Surrogate-model predictions

NiCl2(0001) [R-3m] grown on BaCu2O2(001) [I4_1/amd] by estimated r2SCAN+rVV10 => work of separation per unit area 0.39 J/m²